Predictions of a model fitted to DFT for known or invented materials (not simulated directly):

## Tl$_3$Ag$_2$Hg$_3$Au$_{12}$ (space group P2/m)
ML-r2SCAN results
α$_s$ (opaque sample): 26 %

## Ca5Ir3O (space group I4/mcm)
ML-r2SCAN+rVV10 results
α$_s$ (opaque sample): 56 %